Estimates, from a fitted model

Columns: ML-estimated energy gap [electronvolts]; ML-estimated enthalpy of formation ΔH_f [eV/atom]; ML-estimated θ_D [kelvin]; ML-estimated nanoindentation hardness [GPa]
Ca0.4Eu0.001MgGe2.599O6: 5.16, -2.4, 554, 10.8
AlAs0.2Sb0.8: 1.58, -0.32, 307, 4.23
Si0.93Ge0.07: 1.03, -0.05, 578, 9.5
dicesium selenide (Cs2Se): 3.26, -1.3, 114, 0.401
Er(AsS2)2: 1.83, -0.9, 234, 1.41
Ge0.93Pt0.07S: 1.40, -0.36, 269, 1.70
Zn2BiPO6: 3.31, -2.0, 356, 4.98
AlP0.07Sb0.93: 1.61, -0.29, 302, 4.19
MnZnIr3O8: 0.83, -1.2, 354, 9.7
LaSb0.45RhO2.55: 0.93, -2.2, 325, 6.7
Cd0.97Mg0.03Cr2S4: 1.61, -0.9, 305, 4.08
Na2Ba3(P2O7)2: 6.57, -3.0, 363, 3.61
Ag4BF22Li3Sn3: 4.47, -2.4, 246, 1.66
monoclinic Hg3S4 (space group C2/m, no. 12): 1.79, -0.19, 146, 0.90
Sn2SbS1.7Te0.3I3: 1.45, -0.39, 143, 0.79
As2GeP2Rb4Se12: 1.77, -0.62, 154, 0.91
KTeAs: 1.04, -0.61, 163, 1.23
CsFeTe2: 0.64, -0.63, 140, 0.92
K2MgGe2Se6: 2.16, -0.9, 182, 1.71
Sr3SnSb2Se8: 0.92, -1.1, 200, 1.43
Ge0.52TePb0.48: 0.48, -0.28, 152, 0.87
Na2CeSe2S7: 1.87, -0.9, 218, 1.41
K6ZnTe4: 2.72, -1.1, 159, 0.71
NaIn3Te0.25Se4.75: 2.09, -0.76, 170, 1.61